Crystal, Functional, Remark, Density (d) [g cm⁻³]
"a-Ni–Fe–Zr (66 at.% Ni, 21 at.% Fe and 13 at.% Zr)", ML-DFT-r2SCAN, a learned potential made the glass, 8.4
amorphous Sb47Ga42Zn11 oxide, ML-r2SCAN+rVV10, a learned potential made the glass, 5.8
"non-crystalline Ge–Sb–Te (11 at.% Ge, 52 at.% Sb and 37 at.% Te)", ML-r2SCAN+rVV10, a learned potential made the glass, 5.9
non-crystalline Te0.43Ti0.24P0.21Bi0.12Ox, ML-r2SCAN+rVV10, a learned potential made the glass, 5.0
"non-crystalline Sb–Se–S (12 at.% Sb, 71 at.% Se and 17 at.% S)", ML-r2SCAN+rVV10, a learned potential made the glass, 4.2
"non-crystalline Ge–Te–Se (4 at.% Ge, 74 at.% Te and 22 at.% Se)", ML-r2SCAN+rVV10, a learned potential made the glass, 5.4
non-crystalline SiHfZrOx (Si:Hf:Zr = 56:28:16), ML-r2SCAN+rVV10, a learned potential made the glass, 4.5
"non-crystalline As–Sb–Se (46 at.% As, 17 at.% Sb and 37 at.% Se)", ML-r2SCAN+rVV10, a learned potential made the glass, 4.9
"non-crystalline Sn–As–Se (7 at.% Sn, 17 at.% As and 76 at.% Se)", ML-r2SCAN+rVV10, a learned potential made the glass, 4.5
non-crystalline TaScOx (Ta:Sc = 82:18), ML-r2SCAN+rVV10, a learned potential made the glass, 7.2
"non-crystalline In–Se–S (6 at.% In, 63 at.% Se and 31 at.% S)", ML-r2SCAN+rVV10, a learned potential made the glass, 3.7
amorphous Sb6Te75Se19, ML-r2SCAN+rVV10, a learned potential made the glass, 5.6